Machine-learning estimates, not calculations

Task: estimate the ML-hybrid DFT (HSE06) result for a K-on-Hf substitution complexed with an In-on-Hf substitution (KHf–InHf) in HfO₂ (Pca2₁).
Answer: binding energy (positive if they attract) (In_Hf(-1) + K_Hf(0) → In_Hf–K_Hf(-1)) 0.54 eV

Q: What does ML-estimated hybrid DFT (HSE06) give for Cu at an interstitial site complexed with a C interstitial (Cuᵢ–Cᵢ) in 4H-SiC?
A: The binding energy (positive if they attract) (C_i(0) + Cu_i(+1) → C_i–Cu_i(+1)) is 1.04 eV.